# Values estimated by a neural network for known or invented materials

Within ML-r2SCAN meta-GGA, CaPd6Au6 [Immm, #71] is found to have a bulk modulus B of 143 GPa.
ZrCoSi [Imm2, #44] was studied in ML-r2SCAN meta-GGA, where its ρ(300 K) equals 86 uOhm cm.
largely disordered BaW on amorphous HfO2 with 4.5 O/nm² between them was studied in ML-r2SCAN meta-GGA (remark: a learned potential made the glass), where its unrelaxed W_sep equals 2.60 J/m^2.
Y2(CN2)NI [Cmmm] was studied in an ML model of an optimally tuned hybrid, where its predicted VBM–CBM gap equals 3.40 eV.
ML arsenene/MoSi2(110) was studied in ML-r2SCAN+rVV10 with HSE06 band edges (remark: this method failed a lab check), where its E_c − E_F at the interface equals 0.70 eV.
The (021) facet of Sc3Ni3Cu [Cmcm, #63] was studied in an ML model of the study of adsorption in HSE06 (starting from r2SCAN's structures), where its H adsorption energy (HSE06) equals -0.88 eV.
Within ML-r2SCAN meta-GGA, YIn7N8 [P3m1, #156] is found to have an electronic contribution to the dielectric constant of 7.95.
Within ML-r2SCAN+rVV10, a Vac_Te^0 center in Rb2Ca6Sn5Te17 [R3, #146] (Te-rich regime) is found to have a defect formation enthalpy ΔH_f of 0.77 eV.
Within ML-r2SCAN with HSE06 band edges, N vacancy in ZnZrN2 [P3m1] (remark: further charges may be stable) is found to have a (0/1+) charge transition level above the VBM of 2.68 eV.
Within an ML model of a dielectric-dependent hybrid + SOC, PbTiO3/KTa0.5Nb0.5O3 on KTaO3(001) (remark: this method failed a lab check) is found to have a ΔE_v (PbTiO3 relative to KTa0.5Nb0.5O3) of 1.09 eV.
Within ML-r2SCAN meta-GGA, the (111) surface of CaHf2TiN4 [P2/m] is found to have an E_surf of 1.31 J/m^2.
ML h-BN/Ga(010) was studied in ML-r2SCAN+rVV10, where its unrelaxed work of adhesion equals 0.22 J/m^2.
CuNiAlF7 [I4/m, #87] was studied in ML-r2SCAN+D4, where its shear modulus equals 38.0 GPa.
Within ML-r2SCAN meta-GGA, Na2PtF6 [P-3m1, #164] is found to have a bulk modulus B of 42.7 GPa.
a-Ge11Te61S28 (at.%) was studied in ML-r2SCAN with HSE06's shift (remark: a learned potential made the glass; this method failed a lab check), where its predicted Tauc gap equals 0.70 eV.
amorphous SiO2/HfO2 with a mixed-oxide dipole layer (75% Te, 25% Sr) was studied in ML-r2SCAN meta-GGA (remark: a learned potential made the glass; this method failed a lab check; the HfO2 is largely crystalline), where its ΔV_T equals -0.893 V.
YBrF2 [C2/m, #12] was studied in an ML model of an optimally tuned hybrid with spin-orbit coupling, where its predicted VBM–CBM gap equals 8.17 eV.
Sr2LaCu3O6 [P4/mmm] was studied in ML-r2SCAN meta-GGA, where its α_V/3 at 300 K equals 12.5 10⁻⁶/K.
Within ML-r2SCAN with HSE06 band edges, the AuGa2/InP(001) interface (remark: this method failed a lab check) is found to have an E_c − E_F at the interface of 0.46 eV.
Tl3NbO4 [Imm2] was studied in ML-r2SCAN meta-GGA (remark: without LO-TO splitting), where its highest-frequency Γ mode without LO–TO splitting equals 810 1/cm.
Within an ML model of the study of a defect (r2SCAN, against HSE06's band edges, with one trapped carrier's self-interaction removed), a H_i center in AlTaO4 [C2/m, #12] (remark: further charges may be stable) is found to have an E_form (mid-gap Fermi level, growth conditions favoring the defect) of 0.44 eV.
P4/nmm PrOBr(001) on C2/c BiVO4(110), fit 2 was studied in ML-r2SCAN+rVV10 (remark: this method failed a lab check), where its interface separation energy equals 0.24 J/m^2.
YPb3 on AlGaN2(10-10) was studied in ML-r2SCAN with HSE06 band edges (remark: this method failed a lab check), where its E_c − E_F at the interface equals 1.68 eV.
BiGa2SbO8 [Cmmm, #65] was studied in ML-r2SCAN meta-GGA, where its predicted VBM–CBM gap equals 0.50 eV.
Rb2Cu2MnS4 [P42/mcm] was studied in ML-HSE06 hybrid DFT, where its predicted VBM–CBM gap equals 0.00 eV.
CsCdAuSe2 [Cmme, #67] was studied in ML-r2SCAN+rVV10, where its m_h* equals 0.76 mₑ.
Tb6AlGaNi2O14 [P6_3, #173] (at 300 kelvin) was studied in ML-r2SCAN+U, where its κ_lat without phonon-isotope scattering equals 2.81 W m-1 K-1.
NbSiHWSe7 [R3m, #160] was studied in ML-r2SCAN+rVV10, where its predicted VBM–CBM gap equals 0.71 eV.
Ti2OsAg2 [I4/mmm, #139] was studied in ML-r2SCAN meta-GGA, where its shear modulus equals 63 GPa.
Within ML-r2SCAN meta-GGA, CuPtLaS2 [Cmc2_1, #36] (at 300 kelvin) is found to have a κ_lat without phonon-isotope scattering of 1.49 W m-1 K-1.
The (110) facet of Pt2ZnAl [Fm-3m, #225] was studied in an ML model of the study of adsorption in HSE06 (starting from r2SCAN+rVV10's structures), where its S adsorption energy (HSE06) equals -1.06 eV.
Ti2CoZn [P4/mmm, #123] was studied in ML-r2SCAN meta-GGA, where its ΔE_f equals -0.28 eV atom⁻¹.